* Pb3O2F2 (P2_1/c): ML-r²SCAN mean electron mass 0.70 m_e
* SnMnBa3N4 (Pnna), (120) surface, from the bulk band edges: ML-HSE06 ionization energy 2.53 eV